ML-r2SCAN+U gives Mn5Fe3(PO4)6 (P-1) an energetic preference for ferromagnetism over the lowest-lying alternative ordering of -10 meV per magnetic atom.
ML-r2SCAN+U gives MnFeW₂O₆ (No. 61) an energetic preference for ferromagnetism over the lowest-lying alternative ordering of -35 meV per magnetic atom.
ML-r2SCAN+U gives Lu2MnVO6 (P21/c) an energetic preference for ferromagnetism over the lowest-lying alternative ordering of 1 meV per magnetic atom.
ML-r2SCAN gives Ni₇TiN₁₂ (No. 6) an energetic preference for ferromagnetism over the lowest-lying alternative ordering of -20 meV per magnetic atom.